Machine-learning estimates for real and hypothetical materials (not first-principles results).

NiW2O7(102) surface (space group #4), from the bulk band edges
functional: ML-r²SCAN+U
E_vac − E_VBM: 8.53 eV

Ag16Cu8P7NS32(100) surface (space group #82), from the bulk band edges
functional: ML-DFT-r2SCAN
E_vac − E_VBM: 5.60 eV